Estimates, from a fitted model

# ML-estimated energy gap [eV]; ML-estimated atomic volume Ω [Å³ per atom]; ML-estimated room-temperature thermal conductivity [W/(m K)]
Na2SmCuSe4, 1.2 23 1.05
Cs2Ba2(MoO4)3, 4.2 19.4 1.32
Cu0.03Fe0.97I2, 4.6 33 1.49
TiCo0.11Ni0.89O3, 2.4 10.1 4.27
RbSbTe3, 0.80 38 0.60
As0.98P0.02, 0.66 22 9.4
W0.96Mo0.04S2, 2.1 17.7 101
KPr2SeBr9, 2.7 32 0.455
Ca1.8Ba0.2STe, 3.5 29 2.84
In2Co4Bi4Se13, 0.62 24 0.85
HoOI, 4.5 23 3.09
Zn0.77Cu0.23O, 2.6 11.5 8.6
Hg3AsO4F3, 3.1 14.3 1.17
V2S0.08Se1.92O9, 2.3 13.2 2.30
Si0.8Sn0.2S2 (P-3m1, no. 164), 3.1 24 3.03
RbLiZnS2, 3.8 22 1.78
AgCuZrS3, 1.4 19.6 0.63
C2/c Tl2Ga2TeS3, 2.1 26 0.68
ordered Si0.5Ge0.5Se2 (I-4, no. 82), 2.4 26 1.94
LiLuTe2, 1.9 28 1.65
Ba4Ni(ReO6)2, 2.2 13.6 2.09
Y0.1Zn0.9O, 3.2 12.4 8.0
KCrMo1.99Re0.01O8, 2.3 16.0 2.28
NaAl5O8, 6.6 11.4 5.1
P4/nmm PrCl0.06Br0.94O, 4.7 21 2.21
CaBa2Sb2 (P-3m1, no. 164), 1.4 40 1.23
Ca3Te6Tm2, 1.8 32 1.34
Dy2ClCN3, 3.8 16.6 4.00
Cs6Na3Sc3B2Br24, 3.9 34 0.425
LiAl2AgS4 (I-42d, no. 122), 3.7 20 1.60
Zn0.75Sr0.25TiO3, 3.1 10.6 2.62
MoNi3N4, 1.2 10.6 21.4